Machine-learning estimates, not calculations

Q: What does ML-predicted r²SCAN+rVV10 give for Pm-3m ErMg(110) on R-3m B6P(10-11) (remark: this method failed a lab check: work of separation)?
A: The ideal work of separation (W_sep) is 3.83 J/m^2.

Q: What does ML-predicted r²SCAN+rVV10 give for Co2B(101) (I4/mcm) on a Mo3Ga(100) (Pm-3n) substrate?
A: The ideal work of separation (W_sep) is 4.51 J/m^2.

Task: estimate the ML-predicted r²SCAN+rVV10 result for Cmcm Y3Ge4(001) on I41md TaP(103).
Answer: ideal work of separation (W_sep) 1.9 J/m^2

Task: estimate the ML-predicted r²SCAN+rVV10 result for I4/m Nb4N5(100) on Cmcm Nb2B3(010).
Answer: ideal work of separation (W_sep) 3.05 J/m^2

Q: What does ML-predicted r²SCAN+rVV10 give for WC(10-11) (P-6m2) on a Ca3WO6(010) (P2_1/c) substrate (remark: this method failed a lab check: work of separation)?
A: The ideal work of separation (W_sep) is 2.1 J/m^2.

Task: estimate the ML-predicted r²SCAN+rVV10 result for Pd3Sn(111) (Pm-3m) on a SrGeTeO6(0001) (P312) substrate (remark: this method failed a lab check: work of separation).
Answer: ideal work of separation (W_sep) 0.53 J/m^2

Q: What does ML-predicted r²SCAN+rVV10 give for TaSe3(10-2) (P2_1/m) on an AuZn(100) (Pm-3m) substrate?
A: The ideal work of separation (W_sep) is 1.26 J/m^2.

Q: What does ML-predicted r²SCAN+rVV10 give for TaN(100) (Fm-3m) on a Ni3P(100) (I-4) substrate?
A: The ideal work of separation (W_sep) is 3.32 J/m^2.

Q: What does ML-predicted r²SCAN+rVV10 give for Mo2B(101) (I4/mcm) on a Ti2N(111) (P4_2/mnm) substrate?
A: The ideal work of separation (W_sep) is 4.22 J/m^2.

Task: estimate the ML-predicted r²SCAN+rVV10 result for ZrAl3(001) (I4/mmm) on a ZnAs2(100) (P2_1/c) substrate (remark: this method failed a lab check: work of separation).
Answer: ideal work of separation (W_sep) 1.32 J/m^2

Q: What does ML-predicted r²SCAN+rVV10 give for baddeleyite-type ZrO2(001) covered by Al(111) (remark: this method failed a lab check: a work of adhesion's change between two substrates)?
A: The separation work is 1.28 J/m^2.

Q: What does ML-predicted r²SCAN+rVV10 give for CoB(110) (Pnma) on a SrNbO3(010) (Pnma) substrate?
A: The ideal work of separation (W_sep) is 2.82 J/m^2.

Q: What does ML-predicted r²SCAN+rVV10 give for NbAs2(20-1) (C2/m) on a Hf(10-10) (P6_3/mmc) substrate?
A: The ideal work of separation (W_sep) is 3.71 J/m^2.

Q: What does ML-predicted r²SCAN+rVV10 give for W(100) (Pm-3n) on a Nd2O2Se(0001) (P-3m1) substrate (remark: this method failed a lab check: work of separation)?
A: The ideal work of separation (W_sep) is 2.1 J/m^2.

Q: What does ML-predicted r²SCAN+rVV10 give for NbSe2(0001) (P6_3/mmc) on a LuMg(111) (Pm-3m) substrate?
A: The ideal work of separation (W_sep) is 2.38 J/m^2.

Task: estimate the ML-predicted r²SCAN+rVV10 result for AlGaN2(010) (Pmc2_1) [wurtzite (10-10)] on a CdS(110) (F-43m) substrate.
Answer: ideal work of separation (W_sep) 1 J/m^2

Q: What does ML-predicted r²SCAN+rVV10 give for HfSe2(0001) (P-3m1) on a BaMg2P2(0001) (P-3m1) substrate?
A: The ideal work of separation (W_sep) is 0.47 J/m^2.

Q: What does ML-predicted r²SCAN+rVV10 give for Fm-3m Cu(100) on Pm-3m Ca3SnO(110) (remark: this method failed a lab check: work of separation)?
A: The ideal work of separation (W_sep) is 1.4 J/m^2.

Task: estimate the ML-predicted r²SCAN+rVV10 result for ScTe(10-13) (P6_3/mmc) on a CaZn2As2(0001) (P-3m1) substrate (remark: this method failed a lab check: work of separation).
Answer: ideal work of separation (W_sep) 1.27 J/m^2

Task: estimate the ML-predicted r²SCAN+rVV10 result for V2AlC(0001) (P6_3/mmc) on a Ca2Al2O5(010) (Ima2) substrate (remark: this method failed a lab check: work of separation).
Answer: ideal work of separation (W_sep) 2.4 J/m^2

Task: estimate the ML-predicted r²SCAN+rVV10 result for FeSi(100) (P2_13) on a PbCl2(001) (Pnma) substrate.
Answer: ideal work of separation (W_sep) 0.79 J/m^2

Q: What does ML-predicted r²SCAN+rVV10 give for Mo(110) (Im-3m) on a HfB2(10-11) (P6/mmm) substrate?
A: The ideal work of separation (W_sep) is 4.9 J/m^2.

Q: What does ML-predicted r²SCAN+rVV10 give for TbMg(100) (Pm-3m) on a BiInO3(100) (Pna2_1) substrate (remark: this method failed a lab check: work of separation)?
A: The ideal work of separation (W_sep) is 3.68 J/m^2.

Q: What does ML-predicted r²SCAN+rVV10 give for RuO2(101) (P4_2/mnm) on a FePd(101) (P4/mmm) substrate?
A: The ideal work of separation (W_sep) is 3.35 J/m^2.